# Machine-learning estimates (not simulated directly)

According to ML-r2SCAN, tetragonal ZnIr₂Y₅ (I4/mcm) has a plasma frequency of 2.29 eV.
At the ML-r2SCAN level, hexagonal ZnTa₄C₂P (P6̄m2) shows a plasma frequency of 3.86 eV.
At the ML-r2SCAN level, orthorhombic Al₃MnV₁₂ (Pmmm) shows a plasma frequency of 2.23 eV.
At the ML-r2SCAN level, orthorhombic BiHgLi (Pnma) shows a plasma frequency of 2.92 eV.
According to ML-r2SCAN, tetragonal In₄Pd₂Zn (P4₂/mnm) has a plasma frequency of 5.54 eV.
According to ML-r2SCAN, tetragonal AlZnCuPd (P4mm) has a plasma frequency of 7.99 eV.
According to ML-r2SCAN, orthorhombic Sn₄Cu₃PtCa₂ (Fmmm) has a plasma frequency of 4.89 eV.
According to ML-r2SCAN, rhombohedral W₄ZrLa₄O₈ (R3m) has a plasma frequency of 2.54 eV.
At the ML-r2SCAN level, Pr2NiSn (Pmmm) shows a plasma frequency of 2.97 eV.
According to ML-r2SCAN, monoclinic Zn₄Pt₃Ni₂ (C2/m) has a plasma frequency of 5.12 eV.
According to ML-r2SCAN, tetragonal AlZn₃Sr₂Sb₄ (P4̄m2) has a plasma frequency of 4.69 eV.
At the ML-r2SCAN+rVV10 level, monoclinic La₄SbAs₂Se (P2/m) shows a plasma frequency of 3.29 eV.
According to ML-r2SCAN, YTiSi6 (P4/mmm) has a plasma frequency of 4.14 eV.
At the ML-r2SCAN+rVV10 level, ZnSn4Sb5 (R3m) shows a plasma frequency of 2.15 eV.
At the ML-r2SCAN level, Ac3Zr3Sc8Hg6 (Cm) shows a plasma frequency of 1.52 eV.
According to ML-r2SCAN, monoclinic Pt₂Y₂Si (C2/c) has a plasma frequency of 2.56 eV.
According to ML-r2SCAN, monoclinic CoYLa₁₀Ge₂ (Cm) has a plasma frequency of 1.56 eV.
According to ML-r2SCAN, tetragonal ZnPt₃Zr₂Si₄ (P4̄m2) has a plasma frequency of 3.28 eV.
At the ML-r2SCAN level, rhombohedral SrY₂Ge₂Ir₄ (R3) shows a plasma frequency of 1.99 eV.
At the ML-r2SCAN level, La3Ag3Al2 (P21/m) shows a plasma frequency of 2.33 eV.
At the ML-r2SCAN level, Cr2Pt8Ge (Immm) shows a plasma frequency of 2.70 eV.
At the ML-r2SCAN level, rhombohedral Hf₃CoTe₆ (R3̄) shows a plasma frequency of 1.99 eV.
At the ML-r2SCAN level, tetragonal Ir₂₇Ni₂Cu₆Zn (P4/mmm) shows a plasma frequency of 4.22 eV.
At the ML-r2SCAN+rVV10 level, rhombohedral Pt₃Pd₂Ti₅Sr₁₀ (R3̄m) shows a plasma frequency of 1.54 eV.
At the ML-r2SCAN level, Pd3Cu4Au (P4/mmm) shows a plasma frequency of 5.91 eV.
At the ML-r2SCAN level, YP2Co9 (R-3m) shows a plasma frequency of 2.75 eV.
At the ML-r2SCAN level, monoclinic PtCu₃Zr₄ (Pm) shows a plasma frequency of 2.50 eV.
At the ML-r2SCAN level, tetragonal Au₂LaGe₂ (I4/mmm) shows a plasma frequency of 4.90 eV.
According to ML-r2SCAN, tetragonal Pd₂IrSn₄Fe₂Ca₃ (I4/mmm) has a plasma frequency of 2.39 eV.
According to ML-r2SCAN, orthorhombic Zn₂Rh₈Fe (Immm) has a plasma frequency of 3.01 eV.
At the ML-r2SCAN+rVV10 level, triclinic YCa₃Sb₂ (P1̄) shows a plasma frequency of 1.13 eV.
At the ML-r2SCAN level, Sc6Sb2Se (C2/m) shows a plasma energy in r2SCAN of 2.16 eV.